# A fitted model's guesses

At the ML-DFT (r2SCAN) level, MgZn17In [R3m] shows an estimated band gap of 0.0 eV. According to ML-DFT (r2SCAN), B2 Ca1 O6 Te1 [P3m1, trigonal] has an electronic permittivity of 3.6. According to ML-DFT (r2SCAN), Mg2C5 (magnesium carbide) [C2/m, monoclinic] has a formation energy of 0.1 eV/atom. At the ML-DFT (r2SCAN) level, amorphous Al54Y24Se22 oxide (remark: a learned potential made the glass) shows a formation energy of -3.0 eV/atom. According to ML-DFT (r2SCAN), Na5CuO2S [P4/mmm] (remark: without LO-TO splitting) has a highest zone-center phonon of 688 cm-1. According to ML-DFT (r2SCAN), Sr3CoB2SeN2O3 [P21] (at 300 K) has an isotopically pure lattice thermal conductivity of 2.1 W/(m K). According to ML-DFT (r2SCAN), amorphous Si64Hf26Al5Mo5 oxide (remark: a learned potential made the glass) has a static dielectric constant of 6.5. According to ML-DFT (r2SCAN), Mn3W7O19 [P63/m] has an electronic permittivity of 6.3.